Estimates for ideal, clean interfaces

1. Immm V3B4(001) covered by Pbcn FeAl3Si2(100): ML-predicted r²SCAN+rVV10 work of separation per unit area 3.95 J m-2
2. P6/mmm YSi2(10-11) on P-6m2 MoP(0001): ML-predicted r²SCAN+rVV10 work of separation per unit area 4 J m-2
3. I4/mmm HfH2(101) covered by Imma BaAg2(121): ML-predicted r²SCAN+rVV10 work of separation per unit area 1.22 J m-2
4. Fm-3m Ir(100) covered by C2/m Ni3Sn4(001): ML-predicted r²SCAN+rVV10 work of separation per unit area 3.99 J m-2
5. Fd-3m LaRh2(100) on I41/a SrWO4(001): ML-predicted r²SCAN+rVV10 (remark: this method failed a lab check: work of separation) work of separation per unit area 1.14 J m-2
6. Pnma CaSnO3(100) covered by Pnma CaTiO3(001): ML-predicted r²SCAN+rVV10 work of separation per unit area 3 J m-2
7. Fm-3m NbN(100) covered by Pm-3n Nb3Te(111): ML-predicted r²SCAN+rVV10 work of separation per unit area 2.65 J m-2
8. Im-3m Li(110) covered by Pm-3m Ni3Si(100): ML-predicted r²SCAN+rVV10 work of separation per unit area 2.54 J m-2